Surrogate-model predictions

ML-estimated r2SCAN+rVV10 run on AuSn4(010) [Ccce] deposited on HgCdTe2(001) [P-4m2] [zincblende (100)] (remark: this method failed a lab check: work of separation) finished: interfacial work of separation = 0.41 J m⁻²
ML-estimated r2SCAN+rVV10 run on RuTe2(100) [Pa-3] deposited on SrSe(100) [Fm-3m] finished: interfacial work of separation = 0.44 J m⁻²
ML-estimated r2SCAN+rVV10 run on IrGe(011) [Pnma] deposited on Cr2AlC(0001) [P63/mmc] finished: interfacial work of separation = 4.01 J m⁻²
ML-estimated r2SCAN+rVV10 run on GeSe(100) [Pnma] deposited on MgTe(10-10) [P63mc] finished: interfacial work of separation = 0.39 J m⁻²